Estimated by a model fitted to DFT

At the ML-estimated r²SCAN+rVV10 level, P4/mcc TaTe4(100) on Pnma ZrPtGe(001) shows an ideal work of separation of 1.28 J/m².
At the ML-estimated r²SCAN+rVV10 level, a film of Ti2InN (10-10) on Al (100) shows an ideal work of separation of 1.58 J/m².
According to ML-estimated r²SCAN+rVV10, a film of hexagonal YSi2 (10-10) on YScO3 (001) (remark: this method failed a lab check: work of separation) has an ideal work of separation of 1.38 J/m².
At the ML-estimated r²SCAN+rVV10 level, Pm-3m Rb3AuO(110) on P21/c NdS2(100) shows an ideal work of separation of 0.51 J/m².
At the ML-estimated r²SCAN+rVV10 level, a film of TiH2 (112) on Au (111) shows an ideal work of separation of 2.27 J/m².
According to ML-estimated r²SCAN+rVV10, a film of A15 W (110) on PrH2 (110) has an ideal work of separation of 2.83 J/m².
At the ML-estimated r²SCAN+rVV10 level, a film of WP2 (111) on YGe3 (021) shows an ideal work of separation of 2 J/m².
At the ML-estimated r²SCAN+rVV10 level, a film of ThIr5 (0001) on Ta2Si (112) shows an ideal work of separation of 6.63 J/m².
According to ML-estimated r²SCAN+rVV10, a film of SrCaGe (001) on Y6WO12 (10-11) has an ideal work of separation of 1.45 J/m².
According to ML-estimated r²SCAN+rVV10, a film of Ti2AlN (0001) on Bi2Te3 (0001) (remark: this method failed a lab check: work of separation) has an ideal work of separation of 2.47 J/m².
According to ML-estimated r²SCAN+rVV10, a film of TiSi2 (010) [Cmcm] on CrB4 (100) has an ideal work of separation of 4.47 J/m².
At the ML-estimated r²SCAN+rVV10 level, a film of Ag2F (10-10) on CoCr2O4 (100) (remark: this method failed a lab check: work of separation) shows an ideal work of separation of 1.95 J/m².
At the ML-estimated r²SCAN+rVV10 level, a film of Sc2C (0001) on BiInO3 (100) (remark: this method failed a lab check: work of separation) shows an ideal work of separation of 4.41 J/m².
According to ML-estimated r²SCAN+rVV10, a film of Cu3VSe4 (100) on SiC (110) [F-43m] has an ideal work of separation of 0.93 J/m².
According to ML-estimated r²SCAN+rVV10, a film of TiO (20-1) on Rh (100) has an ideal work of separation of 4.26 J/m².
At the ML-estimated r²SCAN+rVV10 level, a film of Y5Ge3 (10-10) on ScNi2 (111) shows an ideal work of separation of 3.24 J/m².
According to ML-estimated r²SCAN+rVV10, a film of ScSe (100) on ZrTe (11-20) has an ideal work of separation of 1.14 J/m².
At the ML-estimated r²SCAN+rVV10 level, a Ca (111)/YB-ended YB2 (11−21) (aluminium diboride structure) stack (remark: this method has passed no lab check, and failed one on pairs that react) shows an ideal work of separation of 1.93 J/m².
At the ML-estimated r²SCAN+rVV10 level, a film of Cu3Sn (100) on W2C (010) shows an ideal work of separation of 3.43 J/m².
At the ML-estimated r²SCAN+rVV10 level, a Rh (001)/MoO3 (100) (molybdite structure) stack (remark: this method failed a lab check: a work of adhesion's change between two substrates) shows an ideal work of separation of 1.32 J/m².
According to ML-estimated r²SCAN+rVV10, Ta(110) on CaO(110) (rock salt structure) (remark: this method failed a lab check: a work of adhesion's change between two substrates) has an ideal work of separation of 1.94 J/m².
According to ML-estimated r²SCAN+rVV10, a film of TaB2 (10-12) on InAs (100) (remark: this method failed a lab check: work of separation) has an ideal work of separation of 2.61 J/m².
At the ML-estimated r²SCAN+rVV10 level, a Pd (111)/B-ended ReB2 (0001) (rhenium diboride structure) stack (remark: this method has passed no lab check, and failed one on pairs that react) shows an ideal work of separation of 3.48 J/m².
At the ML-estimated r²SCAN+rVV10 level, a film of ErSb (100) on CaS (100) (remark: this method failed a lab check: work of separation) shows an ideal work of separation of 0.51 J/m².